Output of a DFT surrogate for materials that may not exist (not simulated directly).

When C6H7BrFN (P-1) is calculated with ML-r²SCAN+rVV10 shifted to the HSE06 gap, the birefringence at a wavelength of 589 nm is 0.30.

We ran ML-r²SCAN+U on Zr4Sc3Mo3O18 (P-1) and found that its splitting between the top valence band and the next same-spin band is 0.075 eV.

When CaSb2O5 (Cmcm) is calculated with ML-DFT-r2SCAN, the Pugh's ductility index (B/G) is 2.72.

When EuMgWF7 (P21/c) is calculated with ML-r²SCAN+U, the energy offset of the next same-spin conduction band is 0.06 eV.

When ScTiAg (P4/nmm) is calculated with ML-DFT-r2SCAN, the VLT (10 nm film) is 25.0 %.

When IrBa2 (C2) is calculated with ML-r²SCAN+rVV10, the figure of merit ρ0λ is 44.4 ×10⁻¹⁶ Ω m².

We ran ML-r²SCAN+U on MgNiSi2O6 (P21/c) and found that its lowest energy among non-FM spin configurations, referenced to FM is -1 meV per magnetic atom.

We ran ML-DFT-r2SCAN on Sr7Zr(BSe3)6 (R-3) and found that its electron polaron coupling constant α is 4.3.

When an As atom occupying a S lattice site in SiS2 (P21/c) (in the growth that favours it most) is calculated with ML-r²SCAN with HSE06 band edges (remark: further charges may be stable), the formation energy (charge 0, Fermi level at VBM) is 1.18 eV.

We ran ML-DFT-r2SCAN on Ca3Pd4As4 (Immm) and found that its largest principal value of ωp is 3.97 eV.

When LaYCo17 (R3m) is calculated with ML-DFT-r2SCAN, the interband imaginary permittivity ε″ at 0.75 eV is 68.

We ran ML-r²SCAN+U on MgCaTiNbO6 (Pm) and found that its reflectance at 450 nm is 12.0 %.

We ran ML-HSE06, of the electrons alone, at long wavelengths on AgTi6Ta3O20 (C2) and found that its optical index n is 2.23.

When SnGeSiO6 (P312) is calculated with ML-r²SCAN+U and HSE06, the maximum squared thickness-shear coupling factor is 0.0 %.

We ran ML-DFT-r2SCAN on BaPt6Be4 (P-3m1) and found that its best-axis ρλ is 14.3 ×10⁻¹⁶ Ω m².

When NaBi5Te8 (F-43m) (at 300 K) is calculated with ML-r²SCAN+rVV10, the thermal diffusivity α (lattice only) is 0.41 mm²/s.